Rough figures, taken from calculations and perturbed at random.

Method: approximate PBE0; property: trap level Et − Ev (0/2−); structure: silicon at the yttrium position paired with a hydrogen interstitial defect (Si(Y)–H(i)) in cubic Y2O3 (Ia-3) (remark: Si_Y–H_i(-2) has rearranged away from the named sites); value: 5.16 eV.
At the approximate r²SCAN level, the migration energy barrier along the [1 0 0] direction for As(i) diffusion in rutile GeO2 (P42/mnm, charge state +5) is 1.4 eV.
Evaluating the migration barrier for 3D percolation for vacancy-assisted diffusion of substitutional gallium on germanium sites in Ge (charge state -2, unpaired electrons: 1) (remark: The final single points moved r2SCAN's barrier by -0.14 eV, so it depends on the k-points, or on which electronic state a run finds; At the lowest form or the saddle a carrier is only weakly bound, and spreads over much of the supercell; The program warned of excitonic_instability at the lowest form or on the highest hop, so an electronic state may not be the lowest) with approximate r²SCAN gives about 0.02 eV.
For vacancy-assisted diffusion of substitutional nitrogen on oxygen sites in wurtzite BeO (P63mc, charge state +1), we find the approximate r²SCAN highest TS energy among impurity hops to be 1.83 eV.
For a system consisting of P63/mmc Ti2AlC(0001) on Fm-3m RbCl(110) (remark: this method failed a lab check: a barrier's change between two metals on one substrate), the approximate r2SCAN+rVV10 with HSE06 band edges Schottky barrier height for holes is about 5.59 eV.
The electron barrier from VFeSb into Te for VFeSb(100) with a Te(10-10) overlayer, according to approximate r2SCAN+rVV10 with HSE06 band edges, is -0.2 eV.
The short answer is that the approximate r²SCAN trap level Et − Ev (1+/0) for molybdenum at the tungsten position paired with a hydrogen interstitial defect (Mo(W)–H(i)) in 2H-WS2 (P63/mmc) is 0.9 eV.
For a system consisting of a WTeS/MoSSe van der Waals heterostructure, the approximate r2SCAN+rVV10 with HSE06 band edges electron barrier from MoSSe into WTeS is -0.7 eV.
Applied to tin at the gallium position paired with zinc at the gallium position (SnGa–ZnGa) in GaAs, approximate HSE06 gives the E_bind for neutral defects (isolated defects minus complex) as 1.9 eV.
The Schottky barrier height for electrons that approximate r2SCAN+rVV10 with HSE06 band edges assigns to Pnma MoGe2(101) on Pnma ScAlO3(001) (remark: this method failed a lab check: a barrier's change between two metals on one substrate) is about 2.4 eV.
For a Ni3Ta gate on SiO2 (remark: a learned potential made the glass), the unrelaxed W_sep at the approximate r²SCAN level of theory is about 0.89 J/m^2.
For vacancy-assisted diffusion of substitutional zirconium on nickel sites in orthorhombic NiSi (Pnma), the approximate r²SCAN migration energy barrier along the [0 1 0] direction is 2.1 eV.
For lithium at the aluminum position paired with scandium at the aluminum position (LiAl–ScAl) in AlN, the trap level Et − Ev (0/1−) expected from approximate r²SCAN is about 0.80 eV.
Going by approximate r²SCAN, the E_seg per defect for a Σ11(113) grain boundary in Ir with substitutional P at the loose site should be -1.7 eV.
Our approximate r2SCAN (VASP, unrelaxed) estimate of the electron barrier height shift for As substituting for Ge in plane 2 (site 2, 4 Ge neighbors) at the a-Ti0.50Ge0.50/Ge interface, sample 1 is -0.39 eV.
The approximate HSE06 functional places the trap level Et − Ev (1−/2−) for aluminum at the silicon position paired with nitrogen at the oxygen position (AlSi–NO) in α-quartz SiO2 (P3221) at about 5.82 eV.
